Crystal  Functional  Remark  Reversible work of separation per unit interface area [J/m2]
2L-Ga₂Se₅  ML-r2SCAN+rVV10  this method failed a lab check  0.28
2L-AsI₃  ML-r2SCAN+rVV10  this method failed a lab check  0.21
2L-Nb₂CSe₂  ML-r2SCAN+rVV10  this method failed a lab check  0.39
2L-MoZnSO₆  ML-r2SCAN+rVV10  this method failed a lab check  0.45